CsBaSb in P4/nmm
functional: ML-r²SCAN+rVV10
shear modulus μ: 5.6 GPa

BaF2ZnTe4 in P-42_1c
functional: ML-DFT (r2SCAN)
optical dielectric constant calculated with r2SCAN: 8.8